Machine-learning estimates, not calculations

| Formula | Symmetry | Case | Functional | Migration barrier [eV] |
|---|---|---|---|---|
| SiC | F-43m | diffusion of the Zr_Si-Vac_Si complex, 3C, q = +4 | surrogate HSE06 hybrid DFT | 5.35 |
| HfO2 | P21/c | Co_i migration, monoclinic, q = +3 | ML-estimated r2SCAN meta-GGA | 3.49 |